Machine-learning estimates, not calculations

| compound | symmetry | case | theory | remark | result |
|---|---|---|---|---|---|
| wurtzite GaN | P63mc | Br on N's site next to interstitial N | ML-predicted HSE06 | - | binding energy (attraction positive) for Br_N(+2) + N_i(-1) → Br_N–N_i(+1) 1.32 eV |
| La2O3 | P-3m1 | Re migration by the interstitial mechanism, hexagonal, charge +1 | ML-predicted HSE06 | - | migration barrier 1.58 eV |
| HfZrO4 | Pc | Li at an interstitial site as a nearest neighbour of Ti substituting for Hf, an ordered alloy | ML-predicted HSE06 | - | binding energy (attraction positive) for Ti_Hf(0) + Li_i(+1) → Ti_Hf–Li_i(+1) 0.33 eV |
| rutile GeO2 | - | nearest-neighbor pair of a Cu interstitial and N in place of one O atom | surrogate HSE06 | - | pair binding energy (N_O(0) + Cu_i(+2) → N_O–Cu_i(+2)) 0.43 eV |
| 4H-SiC | P63mc | complex of a Nb_C substitution and a carbon interstitial | ML-predicted HSE06 | - | fixed-charge binding energy (q = +4) 0.01 eV |
| theta-Al2O3 | - | Ga at a site normally held by Al next to Sn substituting for Al | ML-estimated HSE06 | - | defect-pair binding energy for Ga_Al(0) + Sn_Al(-1) → Ga_Al–Sn_Al(-1) 0.08 eV |
| wurtzite AlN | - | nearest-neighbour configuration of the Al interstitial and Mn substituting for Al | ML-HSE06 | shallow levels aren't counted | thermodynamic +3/+2 level above the valence band 0.33 eV |
| beta-Si3N4 | - | Ge occupying one Si site with Be at an interstitial site as its nearest neighbour | ML-estimated HSE06 | - | binding energy (positive if they attract) (between neutral defects) 1.53 eV |
| ZrO2 | - | diffusing Mn interstitials in the +1 charge state, tetragonal | ML-estimated r2SCAN | - | long-range migration barrier 1.96 eV |
| cubic Sc2O3 | Ia-3 | Y_Sc substitutional defect paired with Mo substituting for Sc at nearest-neighbour distance | ML-estimated HSE06 | - | binding energy of the complex formed via Mo_Sc(+1) + Y_Sc(0) → Mo_Sc–Y_Sc(+1) 0.13 eV |
| zinc-blende CdTe | F-43m | one Sn atom in place of a host Cd atom in the first coordination shell of the Zn-on-Cd substitution | surrogate HSE06 | - | binding energy (positive if they attract) (Sn_Cd(+2) + Zn_Cd(0) → Sn_Cd–Zn_Cd(+2)) 0.09 eV |
| SnO2 | P42/mnm | Ge migration by the interstitial mechanism, rutile, charge +4 | ML-estimated r2SCAN | - | long-range migration barrier 0.44 eV |
| rock-salt MgO | - | Nb(Mg) diffusing via V(Mg) carrying total charge +1 | ML-estimated HSE06 | - | migration enthalpy 3.65 eV |
| HfO2 | Pca21 | F on O's site next to Se on O's site | ML-predicted HSE06 | shallow levels aren't counted | thermodynamic +7/+5 level above the valence band 0.43 eV |
| bulk hexagonal BN | - | Mg occupying one B site and the B monovacancy on neighbouring sites | estimated HSE06 | shallow levels aren't counted | E(0/-1) − E_VBM 2.28 eV |
| α-quartz SiO2 | P3221 | interstitial Cr next to interstitial O | ML-estimated HSE06 | - | binding energy in the neutral charge state 4.2 eV |
| zinc-blende GaAs | - | Ta on the Ga site beside a Mo_Ga substitution | ML-predicted HSE06 | - | binding energy of the complex formed via Mo_Ga(0) + Ta_Ga(0) → Mo_Ga–Ta_Ga(0) 0.4 eV |
| anatase TiO2 | - | Cl_O–V_O pair in the +1 charge state | ML-HSE06 | - | migration barrier 2.89 eV |
| zircon (ZrSiO4) | - | W_Si-Cl_i complex | ML-HSE06 | shallow levels aren't counted | ε(0/-1) referenced to the valence band edge 4.67 eV |
| diamond (C) | - | Cl atom occupying a C site paired with a V_C vacancy | ML-estimated HSE06 | shallow levels aren't counted | -1/-2 thermodynamic level (from VBM) 5.24 eV |
| β-Ga2O3 | C2/m | complex of magnesium at a gallium site and molybdenum at a gallium site | ML-predicted HSE06 | - | association energy for Mg_Ga(-1) + Mo_Ga(0) → Mg_Ga–Mo_Ga(-1) 0.02 eV |
| diamond cubic Si | Fd-3m | P on Si's site next to interstitial C | surrogate HSE06 | - | binding energy (positive if they attract) (between neutral defects) 0.99 eV |
| InP | - | +2 state of interstitial Cu, zinc-blende | estimated r2SCAN | - | kinetic barrier to long-range diffusion 0.71 eV |
| ZnSe | F-43m | Si migration by the interstitial mechanism, zinc-blende, charge -2 | ML-predicted r2SCAN | - | migration enthalpy 0.84 eV |